Estimated by a model fitted to DFT

| compound | symmetry | system | functional | result |
|---|---|---|---|---|
| diamond cubic Si | Fd-3m, #227 | Cu in an interstitial position neighboring Fe in an interstitial position | ML-estimated HSE06 | pair binding energy for Cu_i^• + Fe_i^• -> (Cu_i–Fe_i)^•• (> 0 is attractive) -0.13 eV |
| ferroelectric orthorhombic HfO2 | - | substitutional Al impurity at the Hf site neighboring a substitutional Mo impurity at the Hf site | surrogate HSE06 | pair binding energy for Al_Hf′ + Mo_Hf^•• -> (Al_Hf–Mo_Hf)^• (> 0 is attractive) 0.69 eV |